Surrogate-model predictions

| formula | theory | work of separation [J/m²] |
|---|---|---|
| ZrMo₂(100)/MnIr(112) junction | ML-predicted r2SCAN+rVV10 | 4.7 |